Estimates, from a fitted model

Columns: ML-estimated E_g [electron-volts]; ML-estimated thermal conductivity [W/mK]; ML-estimated atomic volume [Å³]; ML-estimated bulk modulus [gigapascals]; ML-estimated Debye temperature [K]
Li2CdGeSe4 is 2.20 2.06 24 41 227
BaClO2Sc is 5.32 3.35 17.7 80 368
Nd0.96Pr0.04ClO is 4.63 2.47 18.4 90 319
B0.94Al0.06As is 1.82 333 14.2 140 626
NaPCuSe3 is 1.96 0.94 23 29 196
PbSn2GaO4F is 2.60 1.43 16.5 45 256
LiSmBeAs2 is 0.89 3.71 18.6 66 350
Sr2Mg0.4Ca0.6P2 is 1.82 1.62 28 46 308
GeH12C6Se2I2 is 2.92 1.74 14.4 9 171
Ba0.85S0.7Al0.15P0.3 is 1.77 0.94 30 44 235
K0.4Rb0.6MgP is 1.86 2.98 26 31 324
Mg3In3N5 is 1.98 12.9 13.3 130 462
CaGdAgSe3 is 2.11 0.96 25 52 221
Cs0.09RbTb2Tl2.91Te5 is 1.16 0.55 36 24 136
Rb3In3Sn7Se20 is 1.79 0.66 30 20 156
CrPrTi3W3O15 is 1.42 2.15 11.5 170 471
Y2Cu0.8Mg1.2O5 is 2.52 3.35 11.9 140 504
CuInSiSe0.32S3.68 (space group I-4) is 2.49 1.63 21 51 281
Ni0.1Zn0.9O is 3.28 12.0 11.7 140 424
BaSbO2I is 3.29 1.14 24 35 183
Ba1.8048Sr0.1152O0.78S0.3 (space group No. 224) is 1.30 0.79 39 22 141
Zn0.62Fe2Co0.38O4 is 1.81 6.3 10.6 180 534
CaZrO0.77S2.23 is 2.53 2.07 19.3 90 367
Ba3C2N4Cl2 is 4.74 2.02 21 44 210